Ir(001)/BaO(110) | ML-r²SCAN+rVV10 with HSE06 band edges | n-type Schottky barrier height 1.04 eV